Estimates from a network trained on simulations for known or invented materials:

CdZnSe2 in Pmn2_1, Cd-site In
functional: ML-r2SCAN+rVV10 with HSE06 band edges
remark: further charges may be stable
transition level above valence band (+1/0): 1.83 eV